- Mg5Ni6Ge (space group #71): ML-r²SCAN bulk elastic modulus 112 GPa